Crystal, Symmetry, System, Method, Remark, Result
Ga5As3S3, "Pmm2, #25", "point defect Al_Ga, Δμ at the growth limit of lowest defect ΔHf", ML-r²SCAN with HSE06 band edges, further charges may be stable, formation energy with the Fermi level at midgap 0.1 eV
Li2TaNbO6, "R3, #146", "point defect F_O, Δμ at the growth limit of lowest defect ΔHf", ML-r²SCAN with HSE06 band edges, further charges may be stable, formation energy with the Fermi level at midgap -0.8 eV
SrB2O3(OH)2, "Cm, #8", "point defect V_H, Δμ at the growth limit of lowest defect ΔHf", ML-r²SCAN with HSE06 band edges, further charges may be stable, formation energy with the Fermi level at midgap -0.2 eV
ZrSi2O6, "C2/c, #15", point defect Al_i, "an ML model of the study of a defect (r²SCAN, against HSE06's band edges)", further charges may be stable, "formation energy of the defect with the Fermi level at mid-gap, under growth conditions that favour it 0.1 eV"